Task: estimate the ML-HSE06+SOC result for the interface of CdTe with ZnSe1−xTex (x = 0.1875) on a (001) ZnTe substrate (remark: this method failed a lab check).
Answer: conduction band lineup (ZnSe0.8125Te0.1875 measured from CdTe) -0.17 eV

Q: What does ML-DD-RSH-CAM give for interstitial H in Li2Ti6O13 in C2/m (remark: further charges may be stable)?
A: The (+1/0) level relative to the valence band maximum is 4.56 eV.

Q: What does ML-r²SCAN+rVV10 give for KNpH2Br8 in P-1, #2?
A: The electron effective mass is 14.3 m_e.

Q: What does ML-r²SCAN give for Co69Zr5B26 glass (at.%) (remark: a learned potential made the glass)?
A: The ΔE_form is -0.05 eV per atom.

Task: estimate the ML-r²SCAN+rVV10 result for a (221)-oriented surface of Pb2CdO2F2 in C2/m, #12.
Answer: surface energy 0.46 J/m2

Task: estimate the ML-HSE result for Al0.6Si0.4O1.5N0.13 glass (remark: a learned potential made the glass).
Answer: predicted band gap including tail states 4.83 eV

Task: estimate the ML-r²SCAN+rVV10 result for LaNi2(100) (Fd-3m) on VH2(111) (Fm-3m) (remark: this method failed a lab check).
Answer: ideal work of separation 2.21 J/m2

Task: estimate the ML-evGW0 result for Ca3Ta2O8 in C2/c, #15.
Answer: predicted band-gap energy 7.12 eV

Q: What does ML-r²SCAN give for La3Tm6Si3O19 in P-1, #2?
A: The shear modulus is 67 GPa.

Task: estimate the ML-r²SCAN with hybrid band edges result for a Pr0.5P0.5O1.22N0.52/GaN stack (remark: a learned potential made the glass; this method failed a lab check; 4f levels left out).
Answer: conduction band lineup (Pr0.5P0.5O1.22N0.52 measured from GaN) 2.53 eV

Task: estimate the ML-r²SCAN result for Pd5ZnSb in P4/mmm, #123.
Answer: predicted band-gap energy 0.00 eV

Q: What does ML-r²SCAN give for a (010)-oriented surface of CoBaTa4O12 in Cmmm, #65?
A: The IP is 5.47 eV.

Task: estimate the ML-r²SCAN result for the (001) surface of MgAg2 in I4/mmm.
Answer: surface energy 1.00 J/m2

Q: What does ML-r²SCAN+rVV10 with HSE06 band edges give for a Se_i center in ordered Mg0.2Cd0.8Se in R3m, #160 (remark: further charges may be stable)?
A: The (+1/0) level relative to the valence band maximum is 0.33 eV.

Q: What does an ML model of a learned potential give for La2O3–SiO2–Y2O3 glass (35.9 mol% La2O3, 43.8 mol% SiO2, 20.3 mol% Y2O3)?
A: The mass per unit volume is 5.11 g/cm3.

Task: estimate the ML-r²SCAN+rVV10 result for MgMoS4 in P-6m2, #187 (at 300 kelvin).
Answer: κ_lat without phonon-isotope scattering 30.9 W/m·K

Task: estimate the ML-r²SCAN result for the interface between PtAg and ZrO2 (remark: a learned potential made the glass; this method failed a lab check).
Answer: effective gate work function φm,eff 4.42 eV

Q: What does ML-r²SCAN+rVV10 give for a dilute Nb solute in Pd in R-3m?
A: The solution energy relative to the elemental solute is -2.35 eV.

Task: estimate the ML-r²SCAN result for Li11Fe12O36 in P1, #1.
Answer: shear modulus 49 GPa

Task: estimate the ML-r²SCAN result for the interface between crystalline Mo3HfC4 and HfO2 (remark: a learned potential made the glass).
Answer: ideal work of separation with unrelaxed surfaces 1.71 J/m2

Task: estimate the ML-r²SCAN+U result for YAlFeCuN6 in Cm, #8 (remark: without LO-TO splitting).
Answer: highest Γ-point phonon frequency 1600 cm-1

Task: estimate the ML-GGA-PBEsol result for Zn40Sn3Pt2 in P-1, #2.
Answer: intrinsic resistivity at 300 K 19.9 μΩ·cm

Q: What does ML-r²SCAN give for Ag2CdO4 in I4_1/amd, #141?
A: The hole effective mass mh* is 2.78 m_e.

Task: estimate the ML-r²SCAN result for La in Ir at 850 K.
Answer: grain-boundary segregation free energy ΔG_seg -2.19 eV

Task: estimate the ML-r²SCAN+rVV10 result for Ta2O5–Bi2O3–TiO2 glass (42.3 mol% Ta2O5, 37.8 mol% Bi2O3, 19.8 mol% TiO2) (remark: a learned potential made the glass).
Answer: density (d) 7.93 g/cm3

Task: estimate the ML-HSE result for SrZn2MoO6 in P2_1/c, #14.
Answer: predicted band-gap energy 3.58 eV

Task: estimate the ML-r²SCAN+rVV10 result for Mg(0001)/Ni2Si(210) (remark: this method failed a lab check).
Answer: ideal work of separation 2.41 J/m2

Task: estimate the ML-HSE result for the (10-10) surface of NaNd3GeTe7 in P63 (from the bulk band edges) (remark: 4f levels left out).
Answer: IP 4.80 eV

Q: What does ML-r²SCAN+rVV10 give for the In(101)–1L-WSe2 interface?
A: The work of separation without relaxation is 0.39 J/m2.

Q: What does an ML model of a learned potential give for amorphous Mg55La28Si17 oxide?
A: The mass per unit volume is 4.20 g/cm3.

Task: estimate the ML-r²SCAN result for a (310)-oriented surface of Zr4NiCu in I422, #97.
Answer: workfunction 3.76 eV

Task: estimate the ML-r²SCANh result for SbSe in Pnnm.
Answer: static dielectric constant κ 39.8